Al7CoIn4Lu4O24 (space group P-1) / ML-DFT-HSE06 / high-frequency relative permittivity 3.79
Ca3Nb2O8 (space group C2/c) / ML-DFT-r2SCAN / ε∞ (r2SCAN) 3.75